A fitted model's guesses for possibly hypothetical materials.

Sr3MgPdO6 in R-3c | ML-r²SCAN | hole effective mass 2.66 m0